cubic spinel ZnAl₂S₄, Si(Al), in the growth that favours it most by ML-r²SCAN with HSE06 band edges (remark: further charges may be stable) → formation energy (EF = Eg/2) 0.60 eV
Sr₅Ga₆O₁₄ (P2₁/c) by ML-r²SCAN → effective mass of a hole (m*h) 15.4 mₑ